Estimates for ideal, clean interfaces

crystal & functional & remark & work of separation [J m-2] \\
\hline
Re(0001) bonded to corundum-structured Al2O3(11−20) & surrogate r2SCAN+rVV10 & this method failed a lab check: a work of adhesion's change between two substrates & 1.59 \\
orthorhombic ZrGe2(010)/tetragonal Y2BiO2(103) junction & surrogate r2SCAN+rVV10 & - & 1.71 \\
cubic DyH2(111)/cubic Ta3Al2C(110) junction & surrogate r2SCAN+rVV10 & - & 2.29 \\
P63/mmc Co(0001) on Pm-3m LaSn3(111) & surrogate r2SCAN+rVV10 & - & 2.81 \\
cubic CoAl(111)/orthorhombic CrB(010) junction & surrogate r2SCAN+rVV10 & - & 4.68 \\
orthorhombic YSi(010)/orthorhombic Co2Si(101) junction & surrogate r2SCAN+rVV10 & - & 3.42 \\
hexagonal TiSe(10-10)/tetragonal Ti5Si4(101) junction & surrogate r2SCAN+rVV10 & - & 2.24 \\
cubic Rh(111)/tetragonal InGaAs2(100) [zincblende (110)] junction & surrogate r2SCAN+rVV10 & this method failed a lab check: work of separation & 2.86 \\